Q: What does ML-r2SCAN+rVV10 with HSE06 band edges give for Sn-terminated orthorhombic perovskite-type CaSnO3(010) covered by Al3Sc(111)?
A: The n-type SBH is 0.64 eV.